ML-r²SCAN with HSE06's shift gives a-Si0.43Y0.26Al0.24B0.07O0.875N0.56 (remark: a learned potential made the glass; this method failed a lab check) an estimated Tauc gap of 4.71 eV.